Estimates, from a fitted model

For each compound: ML-estimated conduction-band effective mass [m0]; ML-estimated maximum zone-centre phonon frequency [meV]; ML-estimated microhardness [GPa]; ML-estimated bulk modulus [GPa]; ML-estimated volume per atom [Å³/atom]
AlZn2GaO5: 0.308, 93.0, 8.6, 174, 10.72
Pb0.94Ag0.06Se: 0.074, 7.29, 0.54, 51, 28.4
TeBr3: 1.29, 28.6, 0.67, 10.7, 34.2
CdTiN2: 0.61, 93.4, 8.0, 152, 12.71
Cd1.45In1.034Ni0.066Sn0.45O4: 0.196, 80.7, 6.7, 162, 12.81
LaBiSe3: 0.274, 22.4, 1.38, 53, 28.0
Eu0.1TePb0.9: 0.084, 6.52, 0.51, 40.4, 33.4
HgCr1.2Sc0.8Se4: 0.271, 36.8, 2.31, 64, 22.9
Li2Mg4Ta2As2O15: 1.15, 114, 7.4, 101, 11.32
Cs2SeBr6 (cesium hexabromoselenate(IV)): 0.434, 27.3, 0.76, 14.1, 34.1
CsPdI4: 1.00, 26.3, 0.67, 10.4, 42.0
In2SbP: 0.0380, 38.7, 3.61, 58, 29.4
Mn0.4Cr0.6O0.98: 1.41, 64.0, 6.9, 146, 10.77
PdIn2S4: 0.418, 46.3, 2.65, 45.0, 22.1
Si0.94C0.06: 0.277, 81.5, 10.5, 104, 18.76
Sr3Al3In3GaP9: 0.386, 54.0, 5.1, 61, 23.4
SbGaMgO4: 0.91, 98.4, 5.8, 75, 13.45
Rb2Y2Pd3Se7: 0.62, 30.0, 2.01, 34.4, 26.0
TlBi3S5: 0.313, 35.4, 0.85, 36.8, 26.1
Ca5SnAs4O17: 0.51, 115, 4.82, 89, 13.44
GdTeI: 2.26, 21.9, 1.36, 22.9, 37.9
OsCl3 (osmium(III) chloride): 4.30, 50.4, 2.24, 20.8, 22.8
CaGd2Si3O10: 13.5, 128, 8.4, 126, 12.47
Cs4O3: 0.61, 69.4, 1.13, 22.8, 28.4
BrF (bromine(I) fluoride): 1.85, 60.2, 0.75, 9.6, 21.9
In0.9Al0.1Sb: 0.0235, 35.0, 2.72, 47.9, 33.6